Machine-learning estimates, not calculations

With ML-estimated r2SCAN+rVV10, we obtain for TbHg(110) (Pm-3m) on a Sr2Sn(100) (Pnma) substrate (remark: this method failed a lab check: work of separation) a W_sep of 1.25 J/m2.

Calculations on Pm-3n Nb3Te(110) on P-62m Pt2Ge(10-10) with ML-estimated r2SCAN+rVV10 yield a W_sep of 5.26 J/m2.

With ML-estimated r2SCAN+rVV10, we obtain for Pb(111) (Fm-3m) on a CuAlTe2(103) (I-42d) substrate (remark: this method failed a lab check: work of separation) a W_sep of 0.71 J/m2.

Calculations on NbAu2(10-10) (P6/mmm) on a W5Si3(101) (I4/mcm) substrate with ML-estimated r2SCAN+rVV10 yield a W_sep of 5.22 J/m2.

With ML-estimated r2SCAN+rVV10, we obtain for P63/mmc Mg(0001) on Fdd2 Y3Ge5(001) a W_sep of 1.53 J/m2.

With ML-estimated r2SCAN+rVV10, we obtain for IrGe(001) (Pnma) on a Mo(110) (Im-3m) substrate a W_sep of 4.26 J/m2.

With ML-estimated r2SCAN+rVV10, we obtain for CuScS2(11-20) (P3m1) on a LiF(100) (Fm-3m) substrate a W_sep of 0.54 J/m2.

Calculations on SrS2(100) (I4/mcm) on an As2Te3(001) (C2/m) substrate with ML-estimated r2SCAN+rVV10 yield a W_sep of 0.47 J/m2.

Calculations on YCo5(10-10) (P6/mmm) on a GeO2(10-10) (P3121) substrate with ML-estimated r2SCAN+rVV10 (remark: this method failed a lab check: work of separation) yield a W_sep of 3.42 J/m2.

Calculations on Ru(0001) (P63/mmc) on a ZrW2(100) (Fd-3m) substrate with ML-estimated r2SCAN+rVV10 yield a W_sep of 5.14 J/m2.

With ML-estimated r2SCAN+rVV10, we obtain for Co2B(101) (I4/mcm) on a TiO2(101) (I41/amd) substrate (remark: this method failed a lab check: work of separation) a W_sep of 1.29 J/m2.

Calculations on ScAl3(110) (Pm-3m) on an YB2(10-11) (P6/mmm) substrate with ML-estimated r2SCAN+rVV10 yield a W_sep of 2.34 J/m2.